TlAl<sub>2</sub>F<sub>9</sub> (P321, No. 150) was studied in ML-r2SCAN, where its average electron effective mass equals 0.8 m0.
YScTa<sub>2</sub>As<sub>2</sub> (Pnma, No. 62) was studied in ML-r2SCAN, where its formation energy per atom equals -0.9 eV/atom.
Within ML-r²SCAN+rVV10, KNbTe<sub>2</sub> (P6<sub>3</sub>/mmc, No. 194) is found to have a B<sub>0</sub> of 50 GPa.
A native Al interstitial in ScAl<sub>2</sub>As<sub>3</sub> (Cc, No. 9) (in the growth that favours it most) was studied in ML-r²SCAN with HSE06 band edges (remark: further charges may be stable), where its formation energy with the Fermi level at midgap equals 1.7 eV.